# Surrogate-model predictions for materials that may not exist (not first-principles results)

ML-r²SCAN run on Sr₁₂Cu₄PdF in Immm finished: bare plasma frequency ω_pl = 2.00 eV